Surrogate-model predictions

## Pm-3m Ni3Si(110) on I4/m Nb5Se4(100)
ML-r²SCAN+rVV10 results
interface separation energy: 2.34 J/m²

## Y(0001) on B-ended ReB2(0001) (rhenium diboride structure)
ML-r²SCAN+rVV10 results
remark: this method has passed no lab check, and failed one on pairs that react
work of interfacial separation per unit area: 3.84 J/m²

## LaRh(010)/BaCu2O2(001) interface
ML-r²SCAN+rVV10 results
remark: this method failed a lab check: work of separation
interface separation energy: 2.17 J/m²

## NbRh3(100)/Zr5Ge3(10-10) interface
ML-r²SCAN+rVV10 results
interface separation energy: 4.75 J/m²

## R-3m RbHoO2(10-11) on R-3m KNdTe2(10-14)
ML-r²SCAN+rVV10 results
interface separation energy: 0.63 J/m²

## LaRh(010)/Cu(111) interface
ML-r²SCAN+rVV10 results
interface separation energy: 2.27 J/m²

## MgMoN2(10-12)/TiPtGe(100) interface
ML-r²SCAN+rVV10 results
interface separation energy: 2.57 J/m²

## P21/m Ta2Se3(10-1) on F-43m BP(100)
ML-r²SCAN+rVV10 results
remark: this method failed a lab check: work of separation
interface separation energy: 0.85 J/m²

## F-43m NdPdBi(100) on P21/m Zn3Mo2O9(10-2)
ML-r²SCAN+rVV10 results
interface separation energy: 1.19 J/m²

## Ho(0001)/Ti8C5(0001) interface
ML-r²SCAN+rVV10 results
interface separation energy: 3.59 J/m²

## InTe(110)/monoclinic Ga2O3(100) interface
ML-r²SCAN+rVV10 results
remark: this method failed a lab check: work of separation
interface separation energy: 0.43 J/m²

## Cr(110) on Ni2B(112) (CuAl2 structure)
ML-r²SCAN+rVV10 results
remark: this method has passed no lab check, and failed one on pairs that react
work of interfacial separation per unit area: 4.52 J/m²

## Ti3Al(0001)/FeRh(110) interface
ML-r²SCAN+rVV10 results
interface separation energy: 4.15 J/m²

## Sn(101)/SnSe(111) (Cmcm) interface
ML-r²SCAN+rVV10 results
remark: this method failed a lab check: work of separation
interface separation energy: 0.59 J/m²

## V3Ge(110)/VFeSb(110) interface
ML-r²SCAN+rVV10 results
remark: this method failed a lab check: work of separation
interface separation energy: 4.06 J/m²

## Cmcm NiB(010) on P6/mmm VB2(10-12)
ML-r²SCAN+rVV10 results
interface separation energy: 4.08 J/m²

## C2/m CuAl(10-1) on Fd-3m PrPt2(100)
ML-r²SCAN+rVV10 results
interface separation energy: 3.23 J/m²

## LaB6(111)/Sr3SnO(110) interface
ML-r²SCAN+rVV10 results
interface separation energy: 0.99 J/m²

## Au(111) on SiO2(100) (rutile structure)
ML-r²SCAN+rVV10 results
remark: this method failed a lab check: a work of adhesion's change between two substrates
work of interfacial separation per unit area: 0.39 J/m²

## TaB(111)/YF3(010) interface
ML-r²SCAN+rVV10 results
remark: this method failed a lab check: work of separation
interface separation energy: 0.77 J/m²

## P63/mmc Mg(0001) on C2/m Lu2Si2O7(110)
ML-r²SCAN+rVV10 results
remark: this method failed a lab check: work of separation
interface separation energy: 0.72 J/m²

## NdSe(100)/CuSe2(101) interface
ML-r²SCAN+rVV10 results
interface separation energy: 1.59 J/m²

## P4/nmm TaMoN(001) on Pm-3m HoMg(100)
ML-r²SCAN+rVV10 results
interface separation energy: 2.17 J/m²

## YIr2(111)/Nb(111) interface
ML-r²SCAN+rVV10 results
interface separation energy: 4.5 J/m²